amorphous SiO2/HfO2 with an oxide layer of 50% La and 50% Ti
functional: ML-r²SCAN
remark: a learned potential made the glass; this method failed a lab check; the HfO2 is largely crystalline
threshold shift: -0.355 V

amorphous As49Si21Ga20In10 oxide
functional: ML-r²SCAN+rVV10
remark: a learned potential made the glass
formation energy: -1.98 eV/atom